GdHg4O(BO3)3 in Cm, No. 8 | ML-r²SCAN shifted to the HSE06 gap | Abbe number: 25
LiAtO2F2 in Cmcm, No. 63 | ML-r²SCAN shifted to the HSE06 gap+SOC | Abbe number: 22
Pr2Sn2O7 in P21 | ML-r²SCAN shifted to the HSE06 gap | Abbe number: 37
CaMgNbTe4F in P2/c | ML-r²SCAN shifted to the HSE06 gap | Abbe number: 7
dineodymium trisulfide in P-3m1, No. 164 | ML-r²SCAN shifted to the HSE06 gap | Abbe number: 13
Ag2Nb4S11 in P3m1, No. 156 | ML-r²SCAN shifted to the HSE06 gap | Abbe number: 7
SrMg3S4 in P4/mmm | ML-r²SCAN shifted to the HSE06 gap | Abbe number: 20
SrBiTiO3F3 in P-1, No. 2 | ML-r²SCAN shifted to the HSE06 gap | Abbe number: 29
C13H16AgAtLi2 in P-1, No. 2 | ML-r²SCAN+rVV10 shifted to the HSE06 gap | Abbe number: 23
Ca2La4CuPtO10 in Cmmm, No. 65 | ML-r²SCAN shifted to the HSE06 gap | Abbe number: 23
RbZn2(SbO3)Cl2 in R32, No. 155 | ML-r²SCAN shifted to the HSE06 gap | Abbe number: 29
Bi2(SeO4)3 in R-3c, No. 167 | ML-r²SCAN shifted to the HSE06 gap | Abbe number: 28